{"formula": "YCr₂CuAsH₅", "sg": "R3̄, rhombohedral", "xc": "ML-r²SCAN", "density of states at the Fermi level [per eV per atom]": 0.129}
{"formula": "C₂H₁₂N₆O₆S₂Zn", "sg": "Fdd2, orthorhombic", "xc": "ML-r2SCAN+rVV10", "slope of E_g versus pressure [meV/GPa]": 68}